Surrogate-model predictions

Task: estimate the ML-estimated HSE06 result for S migration by the interstitial mechanism in GeO2 (P42/mnm) (rutile, charge -2).
Answer: migration barrier 0.65 eV

Task: estimate the ML-predicted HSE06 result for substitutional molybdenum on the gallium site adjacent to an interstitial sodium atom in beta-Ga2O3.
Answer: binding energy (isolated defects minus complex) for neutral pair from neutral constituents 0.09 eV